{"formula": "amorphous Al32.5Si8.7Ca2.2O33.4N23.2", "xc": "ML-DFT-r2SCAN", "remark": "a learned potential made the glass", "static dielectric constant": 9.2}
{"formula": "amorphous B:H (49 at.% H, ρ = 1.626 g/cm³)", "xc": "ML-DFT-r2SCAN", "remark": "a learned potential made the glass", "static dielectric constant": 5.92}
{"formula": "amorphous Zr-Ga-O (cation ratio Zr:Ga = 73:27)", "xc": "ML-DFT-r2SCAN", "remark": "a learned potential made the glass", "static dielectric constant": 20.5}
{"formula": "amorphous ITZO (Sn:Zn:In = 52:31:17)", "xc": "ML-DFT-r2SCAN", "remark": "a learned potential made the glass", "static dielectric constant": 14.9}